Surrogate-model predictions

ML-predicted r2SCAN+rVV10 run on I-42m Cu2ZnGeS4(110) on Fm-3m KBr(110) finished: work of separation W_sep = 0.37 J m-2
ML-predicted r2SCAN+rVV10 run on cubic PdGa(100) on orthorhombic LiC(101) (remark: this method failed a lab check: work of separation) finished: work of separation W_sep = 0.75 J m-2